Surrogate-model predictions

Compound & Theory & Work of separation (WoS) [J/m²] \\
\hline
BaCeO₃(010)/FeAs₂(101) interface & ML-r²SCAN+rVV10 & 1.2 \\